Estimates for ideal, clean interfaces

According to ML-estimated r2SCAN+rVV10, Fm-3m Au(110) on P4/nmm InBi(001) has a work of separation of 1.25 J/m2.
According to ML-estimated r2SCAN+rVV10, BaNbO₃(100) grown on Os(10-10) has a work of separation of 2.9 J/m2.
At the ML-estimated r2SCAN+rVV10 level, LaMg₃(111) grown on LiPb(10-11) shows a work of separation of 1.64 J/m2.
According to ML-estimated r2SCAN+rVV10, TiB₂(10-11) grown on Ta₂Ni(110) has a work of separation of 5.1 J/m2.
At the ML-estimated r2SCAN+rVV10 level, CuInSe₂(110) grown on KPrS₂(10-14) shows a work of separation of 0.51 J/m2.
According to ML-estimated r2SCAN+rVV10, TbMg(110) grown on WSi₂(101) has a work of separation of 3.08 J/m2.
According to ML-estimated r2SCAN+rVV10, ErSb(100) grown on PdTe(10-10) has a work of separation of 0.7 J/m2.
According to ML-estimated r2SCAN+rVV10, Fm-3m Mg2Sn(110) on F-43m CdTe(110) has a work of separation of 1.12 J/m2.
According to ML-estimated r2SCAN+rVV10, I41/amd ZrSiO4(110) on I41/amd TbPO4(110) has a work of separation of 1.44 J/m2.
At the ML-estimated r2SCAN+rVV10 level, Ta₂Te₃(20-1) grown on CaGe₂O₅(010) (remark: this method failed a lab check: work of separation) shows a work of separation of 0.31 J/m2.
According to ML-estimated r2SCAN+rVV10, R-3m CsICl2(01-12) on Pnma YScO3(110) has a work of separation of 0.46 J/m2.
According to ML-estimated r2SCAN+rVV10, Ti₃InN(100) grown on SrPd₂(100) has a work of separation of 2.62 J/m2.